| Compound | Symmetry | System | Method | Remark | Result |
|---|---|---|---|---|---|
| interface of Al0.75Ga0.25As0.25Sb0.75 with In0.6875Ga0.3125P0.5625Sb0.4375, (110) orientation, at the in-plane lattice constant of InAs0.3125P0.6875 | - | - | ML-HSE06 + SOC | this method failed a lab check | band offset VBM(Al0.75Ga0.25As0.25Sb0.75) − VBM(In0.6875Ga0.3125P0.5625Sb0.4375) 0.0 eV |
| interface of AlAs0.625P0.375 with In0.6875Al0.3125As0.625P0.375, (001) orientation, at the in-plane lattice constant of InP | - | - | ML-HSE06 + SOC | this method failed a lab check | band offset VBM(AlAs0.625P0.375) − VBM(In0.6875Al0.3125As0.625P0.375) -0.2 eV |
| Li3CdAsSe | R-3m, rhombohedral | (0001) slab | ML-r²SCAN+rVV10 | - | E_vac − E_VBM 3.5 eV |
| Mg3La on amorphous SiO2 | - | - | ML-r²SCAN | a learned potential made the glass | work of separation W_sep without relaxation 1.7 J m-2 |
| Pm-3m NiAl(110) on I4/mcm Ba3TiS5(001), fit 2 | - | - | ML-r²SCAN+rVV10 with HSE06 band edges | this method failed a lab check | electron barrier height 0.7 eV |
| NaGaSe2 | R-3m, rhombohedral | - | ML-r²SCAN | - | electronic contribution to the dielectric constant from r2SCAN 7.3 |
| K2PdF4 | P21/c, monoclinic | (100) slab, from the bulk band edges | ML-HSE | - | E_vac − E_VBM 5.7 eV |
| BaCo2Si2 | P21/c, monoclinic | (Co_Si + Si_Co) defect complex, charge: 0 | ML-r²SCAN | - | ΔE for site exchange of a nearby atom pair 2.9 eV |
| melt-quenched amorphous silicon magnesium oxide (Si0.96Mg0.04O1.96) | - | - | an ML model of a learned potential | - | mass density 2.2 g/cm^3 |
| monolayer GaSe on Au(111) | - | - | ML-r²SCAN+rVV10 | - | ideal work of separation (unrelaxed) 0.5 J m-2 |
| Ir2ZnIn | Fm-3m, cubic | - | ML-r²SCAN | - | shear modulus 87 GPa |
| Al2TeSe2 | Cc, monoclinic | temperature: 300 | ML-r²SCAN+rVV10 | - | lattice contribution to the thermal conductivity at room temperature (directional average, single isotope per element, r2SCAN + BTE) 5 W m⁻¹ K⁻¹ |
| MgBeGeO4 | R-3, rhombohedral | - | ML-r²SCAN | - | formation energy per atom -2.5 eV/atom |
| Cs2NaClF8 | Immm, orthorhombic | - | ML-r²SCAN | - | hole effective mass mh* 12 mₑ |
| ZnFe2Se4 | I-42m, tetragonal | - | ML-r²SCAN | - | predicted band gap 0.8 eV |
| Ni3Si on InAs(110) | - | - | ML-r²SCAN with HSE06 band edges | this method failed a lab check | electron barrier height -0.5 eV |